Machine-learning estimates for possibly hypothetical materials

Q: What does ML-r2SCAN+rVV10 give for Cs2Mg5(HPO4)6·4H2O in P-1?
A: The effective mass of holes is 17 mₑ.

Task: estimate the ML-r²SCAN result for Fe2NbZn in Fm-3m (remark: without LO-TO splitting).
Answer: highest-frequency Γ mode without LO–TO splitting 270 1/cm

Q: What does ML-r²SCAN give for a neutral C monovacancy in USC2 in Pnma (C-rich)?
A: The E_form is 0.8 eV.

Task: estimate the ML-r²SCAN result for a (0 1 1)-oriented surface of Y6Zr6Co2PtRh3 in Pmm2.
Answer: work function φ 3.2 eV

Task: estimate the ML-r2SCAN+U result for Sb2MoWO11 in P-1.
Answer: estimated VBM–CBM gap 2.1 eV

Q: What does ML-r2SCAN+rVV10 with HSE06 band edges give for Pm-3m YMg(100) on R-3c Ga2O3(10-11) (remark: this method failed a lab check)?
A: The barrier height ΦBn is 0.0 eV.

Task: estimate the ML-r2SCAN, quasi-harmonic to first order result for SrMg6Ag2 in P4/mmm.
Answer: r²SCAN orientation-averaged coefficient of linear thermal expansion at 300 K 20 10⁻⁶/K

Q: What does ML-r²SCAN give for a (1 0 1)-oriented surface of V2Ni2RuPt6 in I4/mmm?
A: The E_surf is 2.3 J/m².

Task: estimate the ML-r2SCAN+rVV10 result for TaAs2 (20-1) (C2/m) on Fe2B (101) (I4/mcm) (remark: this method failed a lab check).
Answer: ideal work of separation 2.7 J/m²

Q: What does ML-r2SCAN+rVV10 give for TiSnPdSe6 in C2/m?
A: The estimated VBM–CBM gap is 0.0 eV.

Task: estimate the ML-r2SCAN+rVV10 with HSE06 band edges result for Li3P (0001) (P6_3/mmc)/TiO2 (110) (P4_2/mnm).
Answer: valence band offset (film relative to the substrate) 2.8 eV

Task: estimate the ML-r2SCAN+rVV10 result for Sc2In3SbSe2S6 in P1.
Answer: effective mass of holes 1.2 mₑ

Q: What does ML-r²SCAN give for HfIrZn11 in C2/m?
A: The compression modulus is 123 GPa.

Q: What does ML-r²SCAN give for Ta5W17GeSb in I4/mmm?
A: The compression modulus is 240 GPa.

Q: What does ML-r²SCAN give for amorphous Zr62Ge38 oxide (remark: a learned potential made the glass)?
A: The static k value is 16.

Q: What does ML-r²SCAN give for amorphous Sb72La28 oxynitride with 21% N (remark: a learned potential made the glass)?
A: The estimated band gap (tail states included) is 2.4 eV.